Values estimated by a neural network for known or invented materials (not first-principles results).

We ran ML-r²SCAN on Co2O3Pt (P4/mmm) and found that its plasmonic quality −ε1/ε2 at 633 nm is 0.13.

We ran ML-r²SCAN+rVV10 and r²SCAN on tetragonal AgSmTe<sub>2</sub> (P-42<sub>1</sub>m) and found that its total infrared intensity is 798 km/mol.

We ran ML-r²SCAN on monoclinic Ga<sub>2</sub>InMg<sub>7</sub>Ge (C2/m) and found that its mean interband ε2 from 800 to 2500 nm is 63.5.

When Tb substituting for Al in trigonal AlInAg<sub>2</sub>O<sub>4</sub> (P-3m1) is calculated with ML-HSE (remark: further charges may be stable; 4f levels left out), the transition level below conduction band (+1/0) is 2.05 eV.